Rough figures, taken from calculations and perturbed at random

| crystal | space group | system | theory | remark | pairing energy ((La_Hf-Nb_Hf) (q = +2) formed from La_Hf (q = +1) + Nb_Hf (q = +1), positive if bound) [eV] |
|---|---|---|---|---|---|
| monoclinic HfO2 | P21/c | La on Hf's site next to Nb on Hf's site | approximate DFT-HSE06 | the host may rearrange around La_Hf(+1) | -0.03 |